Estimated by a model fitted to DFT

According to surrogate r2SCAN+rVV10, Nb2B3(010) deposited on WSi2(101) has a work of interfacial separation of 4.36 J/m2. At the surrogate r2SCAN+rVV10 level, Er(10-11) deposited on TaN(10-10) [P-6m2] shows a work of interfacial separation of 3.5 J/m2. According to surrogate r2SCAN+rVV10, IrSi(011) deposited on FeP2(001) (remark: this method failed a lab check: work of separation) has a work of interfacial separation of 2.92 J/m2. According to surrogate r2SCAN+rVV10, SrTl(110) deposited on Zr5Al3C(10-10) has a work of interfacial separation of 1.91 J/m2. At the surrogate r2SCAN+rVV10 level, TiAl3(112) deposited on Cs2SnCl6(100) (remark: this method failed a lab check: work of separation) shows a work of interfacial separation of 0.3 J/m2. At the surrogate r2SCAN+rVV10 level, Hf(0001) deposited on NdMg2(111) shows a work of interfacial separation of 2.68 J/m2. At the surrogate r2SCAN+rVV10 level, MgPd(110) deposited on MgS(100) (remark: this method failed a lab check: work of separation) shows a work of interfacial separation of 0.75 J/m2. According to surrogate r2SCAN+rVV10, ScS(100) deposited on GeSe(100) (remark: this method failed a lab check: work of separation) has a work of interfacial separation of 0.67 J/m2. According to surrogate r2SCAN+rVV10, CoPt(100) deposited on GaF3(01-12) (remark: this method failed a lab check: work of separation) has a work of interfacial separation of 0.75 J/m2. At the surrogate r2SCAN+rVV10 level, ScTe(10-13) deposited on FePt(100) shows a work of interfacial separation of 3.17 J/m2. At the surrogate r2SCAN+rVV10 level, Cmcm CaTi2O4(001) on P4/mmm FePt(001) shows a work of interfacial separation of 2.75 J/m2. At the surrogate r2SCAN+rVV10 level, NbAs(103) deposited on VRh3(110) shows a work of interfacial separation of 3.46 J/m2. According to surrogate r2SCAN+rVV10, an Au(111) coating on BaO-terminated BaTiO3(001) (cubic perovskite structure) (remark: this method failed a lab check: a work of adhesion's change between two substrates) has a work of separation (WoS) of 0.76 J/m2. At the surrogate r2SCAN+rVV10 level, AlAs(110) deposited on Sb2Se3(101) shows a work of interfacial separation of 0.84 J/m2. At the surrogate r2SCAN+rVV10 level, P312 SrGeTeO6(0001) on R-3c Fe2O3(0001) shows a work of interfacial separation of 1.32 J/m2. According to surrogate r2SCAN+rVV10, YGe3(010) deposited on KSnAs(10-10) (remark: this method failed a lab check: work of separation) has a work of interfacial separation of 1.24 J/m2. At the surrogate r2SCAN+rVV10 level, MgPd(110) deposited on CuInS2(110) (remark: this method failed a lab check: work of separation) shows a work of interfacial separation of 1.44 J/m2. According to surrogate r2SCAN+rVV10, tetragonal BaTiO3(210) deposited on SrIn2P2(10-10) has a work of interfacial separation of 0.71 J/m2. At the surrogate r2SCAN+rVV10 level, a CoAl(110) coating on CeO2(111) (fluorite structure) (remark: this method failed a lab check: a work of adhesion's change between two substrates) shows a work of separation (WoS) of 1.88 J/m2. According to surrogate r2SCAN+rVV10, an Au(111) coating on MgO(110) (rock salt structure) (remark: this method failed a lab check: a work of adhesion's change between two substrates) has a work of separation (WoS) of 1.3 J/m2. At the surrogate r2SCAN+rVV10 level, Cmce LaOS(110) on P63/mmc MoTe2(0001) shows a work of interfacial separation of 0.42 J/m2. According to surrogate r2SCAN+rVV10, WSi2(001) deposited on BaBr2(101) (remark: this method failed a lab check: work of separation) has a work of interfacial separation of 0.48 J/m2. At the surrogate r2SCAN+rVV10 level, Y2C(0001) deposited on Al(100) shows a work of interfacial separation of 2.46 J/m2. At the surrogate r2SCAN+rVV10 level, Ti2Se(110) deposited on PrHg(110) shows a work of interfacial separation of 2.25 J/m2.